Values estimated by a neural network for real and hypothetical materials.

When Ag and Pt on each other's sites in Pt3Ag7 in Im-3m (charge: 0) is calculated with ML-r²SCAN, the total energy change on exchanging the positions of two nearby atoms is -0.01 eV. We ran ML-r²SCAN+rVV10 on Cr and Be on each other's sites in monoclinic Sm₆Sc₂Be₂Cr₂S₁₇ in P2₁/c, No. 14 (charge: 0) and found that its total energy change on exchanging the positions of two nearby atoms is 1.27 eV. We ran ML-r²SCAN+rVV10 on As and O on each other's sites in Tl4As2O7 in C2/c (charge: 0) and found that its total energy change on exchanging the positions of two nearby atoms is 5.00 eV. When Ca and Zn on each other's sites in cubic CaZn in Pm-3m, No. 221 (charge: 0) is calculated with ML-r²SCAN, the total energy change on exchanging the positions of two nearby atoms is 2.04 eV.